Predictions of a model fitted to DFT for real and hypothetical materials:

Compound	Symmetry	Functional	ion-clamped dielectric constant
In2GaSb3	I-4m2	ML-HSE06	14